Values estimated by a neural network for real and hypothetical materials.

Compound	Space group	Case	Functional	Remark	Result
Pnma Ni₂Si(100)/P2₁/m TiS₃(10-1) stack, fit 2	-	-	ML-r²SCAN+rVV10	this method failed a lab check	work of separation W_sep 1.87 J m-2
triclinic CdC₂O₂N₂H₆Br₂	P-1	(11-1) face	ML-r²SCAN+rVV10	-	IP 6.84 eV
cubic CaNb₃As₂O₆F₁₅	P2₁3	-	ML-HSE06	-	estimated E_gap 5.93 eV
P6₃/mmc Hf(0001) on Fm-3m Li₂O(111), fit 2	-	-	ML-r²SCAN+rVV10 with HSE06 band edges	this method failed a lab check	Φ_Bn 3.33 eV
In0.375Ga0.625As0.375Sb0.625/In0.4375Al0.5625As on AlSb(001)	-	-	ML-HSE06+SOC	this method failed a lab check	valence band offset of In₀.₃₇₅Ga₀.₆₂₅As₀.₃₇₅Sb₀.₆₂₅ with respect to In₀.₄₃₇₅Al₀.₅₆₂₅As 0.52 eV
ScFe14Sn	P4/mmm	-	ML-r2SCAN	-	estimated E_gap 0.00 eV
scheelite ZrGeO₄	-	(101) face	ML-r2SCAN	-	surface energy 1.63 J m-2
orthorhombic Sr₄SiGe₆Te₄S₁₉	I2₁2₁2₁	-	ML-r²SCAN+rVV10	-	shear modulus 14.3 GPa
HfSi2 on GaAs(110)	-	-	ML-r2SCAN	-	interfacial energy 0.70 J m-2
monoclinic SrPb₂TeO₆	P2₁/c	-	ML-r2SCAN	-	hole effective mass m_h* 2.68 m_e
NaSr3MgAl2As5	P21	As vacancy	ML-DD-RSH-CAM	further charges may be stable	(+1/0) donor level above the valence band 1.55 eV
La2ZnAl3	P63/mmc	-	ML-r2SCAN	-	heat of formation -0.48 eV per atom
rhombohedral SrLaCo₂Si₂	R3m	-	ML-r2SCAN	-	bulk modulus B_0 61 GPa
tetragonal AlTi₃Sb₂	I4mm	-	ML-r2SCAN	-	shear modulus 53 GPa
cubic Ar	Fm-3m	-	ML-r²SCAN+rVV10	-	hole effective mass m_h* 6.0 m_e
orthorhombic HoFe₂B₁₂Ru₃	Cmmm	-	ML-r2SCAN	4f levels left out	estimated E_gap 0.00 eV
Pbca HfO2(010) on Fm-3m SrF2(111)	-	-	ML-r²SCAN+rVV10 with HSE06 band edges	-	valence band offset of HfO₂ with respect to SrF₂ 2.36 eV
orthorhombic Ac₂TiO₅	Pnma	(210) face	ML-r2SCAN	-	surface energy 0.77 J m-2
interface of β-Ga₀.₇₅Al₁.₂₅O₃ with β-In₀.₅Al₀.₅GaO₃, strained to β-Al₀.₅Ga₁.₅O₃ (001)	-	-	an ML model of a dielectric-dependent hybrid+SOC	this method failed a lab check	conduction band offset of β-Al₀.₅In₀.₅GaO₃ with respect to β-Al₁.₂₅Ga₀.₇₅O₃ -1.22 eV
interface of Pb₀.₅Ca₀.₅HfO₃ with Y₀.₅Bi₀.₅Sc₀.₇₅Lu₀.₂₅O₃, strained to Ca₀.₅Pb₀.₅HfO₃ (001)	-	-	an ML model of a dielectric-dependent hybrid+SOC	this method failed a lab check	conduction band offset of Y₀.₅Bi₀.₅Sc₀.₇₅Lu₀.₂₅O₃ with respect to Ca₀.₅Pb₀.₅HfO₃ -0.34 eV
trigonal NaBa₂C₆S₂	P-3m1	-	ML-r2SCAN	-	estimated E_gap 0.00 eV
Hg0.1875Cd0.8125Se/Al0.5Ga0.5As0.25Sb0.75 on AlAs0.4375Sb0.5625(001)	-	-	ML-HSE06+SOC	this method failed a lab check	conduction band offset of Al₀.₅Ga₀.₅As₀.₂₅Sb₀.₇₅ with respect to Hg₀.₁₈₇₅Cd₀.₈₁₂₅Se 1.31 eV
orthorhombic Ca₂AlTiO₅	Ima2	neutral oxygen vacancy, O-rich chemical potentials	ML-r2SCAN	-	formation energy 6.22 eV
Ni5As3	C2/c	-	ML-r2SCAN	-	average linear thermal expansivity at room temperature 14.3 10⁻⁶/K
amorphous zirconium phosphorus oxide (Zr₀.₆₉P₀.₃₁O₂.₁₅₅)	-	-	ML-r2SCAN	a learned potential made the glass	static relative permittivity 15.0
a-Ge-Te-S (29 at.% Te and 27 at.% S, balance Ge)	-	-	ML-r²SCAN+rVV10	a learned potential made the glass	energy of formation -0.06 eV per atom
interface of In₀.₃₇₅Ga₀.₆₂₅As₀.₅₆₂₅P₀.₄₃₇₅ with Ga₀.₄₃₇₅In₀.₅₆₂₅P, strained to InP (001)	-	-	ML-HSE06+SOC	this method failed a lab check	conduction band offset of In₀.₅₆₂₅Ga₀.₄₃₇₅P with respect to In₀.₃₇₅Ga₀.₆₂₅As₀.₅₆₂₅P₀.₄₃₇₅ 0.23 eV
trigonal MgTi₂Y₂	P3m1	-	ML-HSE06	-	estimated E_gap 0.00 eV
orthorhombic BaMo₂O₇	Pbcm	-	ML-r²SCANh	-	static k value 15.2
tetragonal PbSnSe₂	P4/m	-	ML-HSE06	-	estimated E_gap 0.86 eV
cubic Ba₉Ca₃Cu₃Ni₈Pt₁₄	Pm-3m	-	ML-r2SCAN	-	bulk modulus B_0 80 GPa
tetragonal La₂IrInC	P4/mmm	(102) face	ML-r2SCAN	-	workfunction 2.84 eV